Estimates for ideal, clean interfaces

crystal & functional & work of separation W$_{sep}$ [J m⁻²] \\
\hline
P2/c InTaO4(010) on F-43m VFeSb(110) & ML-r2SCAN+rVV10 & 1.51 \\
cubic Co$_{2}$FeSi(111)/hexagonal YB$_{2}$(10$\bar{1}$0) stack & ML-r2SCAN+rVV10 & 6.45 \\